# Machine-learning estimates for real and hypothetical materials

According to ML-r2SCAN+rVV10 with HSE06 band edges, a tetragonal MoO$_{2}$(100)/cubic Ge(110) stack, coincidence cell 4 (remark: this method failed a lab check) has an electron Schottky barrier of 0.72 eV.